FeRh3In2 [P4/mmm] was studied in ML-r2SCAN meta-GGA, where its current spin polarization equals 50 %. Within ML-r2SCAN meta-GGA, MgRhAl2 [Cmcm] is found to have an ε_2^inter(1.25 eV) of 24.5. Within ML-r2SCAN meta-GGA, TbAl6Sn6 [I-43d] is found to have a transverse acoustic velocity of 1.56 km s⁻¹. Within ML-r2SCAN+U shifted to the HSE06 gap, tetragonal Mo₅MnCa₄Ba₁₀O₃₀ [I4/m, No. 87] is found to have a static electronic birefringence of 0.0202. Within ML-HSE06+D3, orthorhombic VAs₂O₃F₉ [Pnma, No. 62] is found to have a net magnetic moment μ of 0.000 Bohr magnetons per atom. Within ML-r2SCAN meta-GGA, Cs2GeBr6 [Fm-3m] is found to have an electronic band gap at the r2SCAN level without SOC of 1.11 eV. Within ML-r2SCAN+U, tetragonal ZnPbF₄ [I4̄m2, No. 119] is found to have a bulk modulus (K) of 71 GPa. Within ML-HSE06 hybrid DFT, SrSeO4 [I41/amd] is found to have a normal-incidence reflectivity from ε_∞ of 0.0543. triclinic Li₂Cs₄TeO₆ [P1̄, No. 2] was studied in ML-r2SCAN meta-GGA, where its constant-volume specific heat (Cv, 298 K) equals 0.352 J g⁻¹ K⁻¹. Within ML-r2SCAN meta-GGA, cubic ordered Mg₀.₂₅Zn₀.₇₅Se [P4̄3m, No. 215] is found to have a binding energy E_pol of a hole polaron of 36 meV. Within ML-r2SCAN meta-GGA, tetragonal Pd₃Cu₈Sc₄La₂Sr [P4/mmm, No. 123] is found to have a negative of the ratio of the real to the imaginary part of the permittivity at 633 nm of 0.33. monoclinic Re₃CsO₄Br₂ [P2₁/c, No. 14] was studied in ML-r2SCAN with spin–orbit coupling, where its VB spin splitting equals 0.00 meV. rhombohedral SnCdO₃ [R3c, No. 161] was studied in ML-HSE06 hybrid DFT, where its predicted direct gap E_g^dir equals 2.53 eV. Within ML-r2SCAN+U, rhombohedral Ni₅Ca₆O₁₅ [R32, No. 155] (temperature: 300 K) is found to have a heat-capacity-weighted relative anharmonic linewidth (% of phonon frequency) of 2.59. Within ML-r2SCAN+rVV10, amorphous Si69N31 at 2.342 g/cm³ (remark: a learned potential made the glass; the potential biases the coordination) is found to have a ⟨CN⟩ of 3.6. monoclinic Rh₁₂GaCd₄Al₇ [P2₁/c, No. 14] was studied in ML-r2SCAN meta-GGA (remark: probably metallic, and in good metals electrons carry most of the heat), where its κ_L,min equals 1.09 W m⁻¹ K⁻¹.